Surrogate-model predictions

formula & theory & remark & work of separation [J/m^2] \\
\hline
cubic ZnSe (110)/cubic Cu$_3$TaS$_4$ (110) interface & ML-predicted r2SCAN+rVV10 & - & 0.73 \\
cubic ScAl$_3$ (110)/hexagonal Zr$_5$Al$_3$C (10$\bar{1}$0) interface & ML-predicted r2SCAN+rVV10 & - & 2.49 \\
orthorhombic Cu$_3$Ge (100)/NaCl-type ThGe (100) interface & ML-predicted r2SCAN+rVV10 & - & 2.11 \\
cubic YPd$_3$ (111)/hexagonal NdGa$_2$ (0001) interface & ML-predicted r2SCAN+rVV10 & - & 2.88 \\
bcc Mo (111)/orthorhombic InS (010) interface & ML-predicted r2SCAN+rVV10 & this method failed a lab check: work of separation & 2.96 \\
orthorhombic CsCuO (110)/β-TeO$_3$ (10$\bar{1}$1) interface & ML-predicted r2SCAN+rVV10 & - & 0.98 \\
R32 Ni3Se2(10-11) on Fm-3m Co2MnSn(111) & ML-predicted r2SCAN+rVV10 & - & 2.58 \\
Pm-3m ScPt(110) on P4/nmm LiOH(001) & ML-predicted r2SCAN+rVV10 & this method failed a lab check: work of separation & 0.85 \\
fcc Pd (100)/orthorhombic ScGe (010) interface & ML-predicted r2SCAN+rVV10 & - & 3.96 \\
tungsten carbide-type TaN (10$\bar{1}$0)/Ti (0001) interface & ML-predicted r2SCAN+rVV10 & this method has passed no lab check, and failed one on pairs that react & 4.51 \\
Fm-3m Pt(111) on C2/m CuAl(10-1) & ML-predicted r2SCAN+rVV10 & - & 4.38 \\
antiperovskite Ti$_3$AlN (100)/tetragonal ZrH$_2$ (101) interface & ML-predicted r2SCAN+rVV10 & - & 2.51 \\
Fd-3m YRh2(110) on C2/m TaSb2(001) & ML-predicted r2SCAN+rVV10 & - & 3.69 \\
C40 TaGe$_2$ (10$\bar{1}$1)/hexagonal Mo$_2$GaC (0001) interface & ML-predicted r2SCAN+rVV10 & - & 4.21 \\
fcc Co (111)/tetragonal SrWO$_4$ (001) interface & ML-predicted r2SCAN+rVV10 & this method failed a lab check: work of separation & 0.88 \\
I4/mmm Na4OI2(001) on P21/c TaON(11-1) & ML-predicted r2SCAN+rVV10 & - & 0.32 \\
hexagonal VB$_2$ (10$\bar{1}$1)/L10 NbIr (110) interface & ML-predicted r2SCAN+rVV10 & - & 4.71 \\
trirutile MgSb$_2$O$_6$ (001)/cubic MgS (100) interface & ML-predicted r2SCAN+rVV10 & - & 1.12 \\
tetragonal TiAl$_3$ (112)/orthorhombic ScGe (111) interface & ML-predicted r2SCAN+rVV10 & - & 2.26 \\
tetragonal CuAl$_2$ (110)/orthorhombic Cu$_2$GeTe$_3$ (010) interface & ML-predicted r2SCAN+rVV10 & - & 1.05 \\
La(111) on V-ended VB2(0001) (aluminium diboride structure) & ML-predicted r2SCAN+rVV10 & this method has passed no lab check, and failed one on pairs that react & 3.08 \\
rhombohedral KPrO$_2$ (10$\bar{1}$4)/cubic Lu$_2$O$_3$ (100) interface & ML-predicted r2SCAN+rVV10 & - & 1.16 \\
tetragonal TiAl (001)/α2-Ti$_3$Al (20$\bar{2}$1) interface & ML-predicted r2SCAN+rVV10 & - & 4.43 \\
hexagonal V$_2$AlC (0001)/cubic SrS (100) interface & ML-predicted r2SCAN+rVV10 & this method failed a lab check: work of separation & 1.31 \\
tetragonal InGaP$_2$ (001) [zincblende (100)]/orthorhombic K$_2$PtS$_2$ (001) interface & ML-predicted r2SCAN+rVV10 & - & 0.35 \\
rhombohedral LaCuO$_3$ (11$\bar{2}$0)/cubic LaSb (100) interface & ML-predicted r2SCAN+rVV10 & - & 2.2 \\
Fd-3m LaPt2(110) on Pm-3n V3Ge(110) & ML-predicted r2SCAN+rVV10 & - & 4.18 \\
cubic CoSi$_2$ (110)/rhombohedral Y$_2$C (10$\bar{1}$4) interface & ML-predicted r2SCAN+rVV10 & - & 2.72 \\
Fm-3m Cu(100) on Fddd BaAu2P4(001) & ML-predicted r2SCAN+rVV10 & this method failed a lab check: work of separation & 2.14 \\
C15 ZrW$_2$ (111)/kagome CoSn (20$\bar{2}$1) interface & ML-predicted r2SCAN+rVV10 & - & 4.22 \\
Pm-3m K3OI(110) on R-3m RbHoO2(10-14) & ML-predicted r2SCAN+rVV10 & - & 0.29 \\
cubic MgSe (100)/SiO$_2$ (001) (I$\bar{4}$2d) interface & ML-predicted r2SCAN+rVV10 & - & 1.15 \\